Learned estimates of DFT results for real and hypothetical materials:

We ran ML-r²SCAN+rVV10 on the (110) surface of Mg30SnSe32 (space group Pm-3m) and found that its VBM depth below vacuum is 5.28 eV.
We ran ML-r²SCAN+rVV10 on a Ba₉La₄Mg₃N₁₂(10-10) slab (space group P6₃/mmc) and found that its VBM depth below vacuum is 2.02 eV.
When a Sr₂GaNbO₆(010) slab (space group P2₁/c) is calculated with ML-r²SCAN, the VBM depth below vacuum is 6.33 eV.
When a SrYCuAs₂(11-20) slab (space group P6₃mc) is calculated with ML-r²SCAN, the VBM depth below vacuum is 3.77 eV.
We ran ML-r²SCAN on a Li₂Fe₂Ru₂O₉(01-13) slab (space group P3c1) and found that its VBM depth below vacuum is 5.70 eV.
When an Ac₂Te₃(111) slab (space group Fddd) is calculated with ML-r²SCAN, the VBM depth below vacuum is 5.15 eV.
We ran ML-r²SCAN+rVV10 on the (01-12) surface of AgAlSe2 (space group R-3m) and found that its VBM depth below vacuum is 6.06 eV.
When a Ruddlesden–Popper Na₂La₂Ti₃O₁₀(001) slab is calculated with ML-r²SCAN, the VBM depth below vacuum is 5.20 eV.
When the (10-1) surface of C5H3N3OS (space group C2/c) is calculated with ML-r²SCAN, the VBM depth below vacuum is 5.92 eV.
When a LiAg₂PS₄(100) slab (space group Pmn2₁) is calculated with ML-r²SCAN, the VBM depth below vacuum is 5.73 eV.
When a TiTeO₃(0001) slab (space group P6₃22) is calculated with ML-r²SCAN, the VBM depth below vacuum is 4.71 eV.
We ran ML-r²SCAN on a Sr₃Pa₆TiSi₂O₂₄(110) slab (space group C2/c) and found that its VBM depth below vacuum is 6.37 eV.